Estimated by a model fitted to DFT

Crystal; Method; Remark; Separation work [J/m^2]
film of titanium diselenide (0001) (P-3m1) on thorium monotelluride (110) (Pm-3m); surrogate r2SCAN+rVV10; -; 1.56
film of silver (111) (Fm-3m) on tantalum(V) nitride (001) (Cmcm); surrogate r2SCAN+rVV10; this method failed a lab check: work of separation; 1.22
film of tin monosulfide (100) (Pnma) on boron arsenate (100) (I-4); surrogate r2SCAN+rVV10; -; 0.29
Cmcm TiSi2(021) on Fm-3m ScS(100); surrogate r2SCAN+rVV10; -; 1.44
film of lithium bromide (100) (Fm-3m) on ScNiSb (100) (F-43m); surrogate r2SCAN+rVV10; -; 0.55
film of chromium antimonide (0001) (P63/mmc) on niobium monoxide (100) (Pm-3m); surrogate r2SCAN+rVV10; -; 2.81
film of palladium diarsenide (100) (Pa-3) on Ir3Si (001) (I4/mcm); surrogate r2SCAN+rVV10; -; 3.21
film of Te2SO7 (010) (Pmn21) on lithium antimonide (100) (Fm-3m); surrogate r2SCAN+rVV10; -; 0.99